Estimates, from a fitted model

ML-estimated thermal conductivity [W/(m K)]
F8K2PrY | 2.5
SrCo0.51Ni1.49As2 | 15
Pr5NO10 | 1.7
La2Se7Zr2 | 0.8
HfIrSb | 7.5
Rb2Ga6Zn3Ag10S18 | 0.48
tetragonal Ag5RbTe3 (#136) | 0.19
F3Hg | 1.6
KSTl | 1.0
Hf2Fe3O7 | 3.3